Compound, Space group, Theory, Remark, Result
Tl2CaSrTe3, C2, ML-DFT-r2SCAN, -, electronic dielectric constant 8.2
amorphous Ta0.26Ga0.18Se0.56, -, ML-r²SCAN with HSE06's shift, a learned potential made the glass; this method failed a lab check, estimated Tauc-plot optical bandgap 1.89 eV